Estimates for ideal, clean interfaces

Compound	Method	Work per unit area to separate the interface into two free surfaces [J m⁻²]
Ba5Ta4O15 (0001)/CaMg2As2 (0001) stack	surrogate r2SCAN+rVV10	0.8
Fm-3m Co2MnSi(111) on Pmmn RuB2(100)	surrogate r2SCAN+rVV10	4